# ML estimates for real and hypothetical materials

We ran ML-r²SCAN on tetragonal Ce1 Mn2 Si2 (No. 139) and found that its ρλ product along the best axis is 28.9 ×10⁻¹⁶ Ω m².
When orthorhombic H5 S2 Se5 Zr8 (No. 29) is calculated with ML-r²SCAN, the ρλ product along the best axis is 25.2 ×10⁻¹⁶ Ω m².
When Ag6Bi3SbSe2 (C2/m) is calculated with ML-r2SCAN+rVV10, the ρλ product along the best axis is 21.4 ×10⁻¹⁶ Ω m².
When trigonal Hf1 Mo1 S2 Te1 W1 (No. 156) is calculated with ML-r2SCAN+rVV10, the ρλ product along the best axis is 56.9 ×10⁻¹⁶ Ω m².
We ran ML-r²SCAN on Sr8Zr2In2Fe4Pd5 (P31m) and found that its ρλ product along the best axis is 30.1 ×10⁻¹⁶ Ω m².
We ran ML-r²SCAN on La10Zr6Ga9Pd20Au5 (P-4m2) and found that its ρλ product along the best axis is 16.7 ×10⁻¹⁶ Ω m².
We ran ML-r²SCAN on ZrIr2In7 (I4/mmm) and found that its ρλ product along the best axis is 14.3 ×10⁻¹⁶ Ω m².
We ran ML-r²SCAN on Sm2NiPt3 (Pmm2) and found that its ρλ product along the best axis is 16.1 ×10⁻¹⁶ Ω m².
We ran ML-r²SCAN on rhombohedral C4 Hf8 O1 V3 (No. 166) and found that its ρλ product along the best axis is 23.8 ×10⁻¹⁶ Ω m².
We ran ML-r²SCAN on rhombohedral Ge1 Mg2 Sn3 Y2 (No. 166) and found that its ρλ product along the best axis is 18.6 ×10⁻¹⁶ Ω m².
We ran ML-r²SCAN on hexagonal Ag8 Ge2 Mg3 Pt3 Sr4 (No. 187) and found that its ρλ product along the best axis is 15.9 ×10⁻¹⁶ Ω m².
When PrTi3Zn6Cu2 (R3) is calculated with ML-r²SCAN, the ρλ product along the best axis is 23.2 ×10⁻¹⁶ Ω m².
We ran ML-r²SCAN on monoclinic Ga1 Ir5 Mo1 Pt8 V2 (No. 14) and found that its ρλ product along the best axis is 11.2 ×10⁻¹⁶ Ω m².
When orthorhombic Al3 Pt1 (No. 63) is calculated with ML-r²SCAN, the ρλ product along the best axis is 12.1 ×10⁻¹⁶ Ω m².
We ran ML-r²SCAN on Y2Pd2Sn (C2/c) and found that its ρλ product along the best axis is 26.6 ×10⁻¹⁶ Ω m².
We ran ML-r²SCAN on Ti5Al3B (P63/mcm) and found that its ρλ product along the best axis is 10.8 ×10⁻¹⁶ Ω m².
When HfOsP3 (I4mm) is calculated with ML-r²SCAN, the ρλ product along the best axis is 15.9 ×10⁻¹⁶ Ω m².
When Pd5Al3 (C2/c) is calculated with ML-r²SCAN, the ρλ product along the best axis is 13.5 ×10⁻¹⁶ Ω m².
When trigonal Ca1 Ga1 O6 Ru1 (No. 163) is calculated with ML-r²SCAN, the ρλ product along the best axis is 99 ×10⁻¹⁶ Ω m².
When Ti3Nb7In4Mo2 (R-3m) is calculated with ML-r²SCAN, the ρλ product along the best axis is 17.9 ×10⁻¹⁶ Ω m².
When YAuAl3 (P-3) is calculated with ML-r²SCAN, the ρλ product along the best axis is 17.9 ×10⁻¹⁶ Ω m².
When rhombohedral Au3 In1 Sn3 (No. 148) is calculated with ML-r²SCAN, the ρλ product along the best axis is 15.5 ×10⁻¹⁶ Ω m².
When CuInSeS (R3m) is calculated with ML-r²SCAN, the ρλ product along the best axis is 119 ×10⁻¹⁶ Ω m².
We ran ML-r²SCAN on hexagonal Ca9 Ir8 Ni3 Sc1 (No. 191) and found that its ρλ product along the best axis is 14.8 ×10⁻¹⁶ Ω m².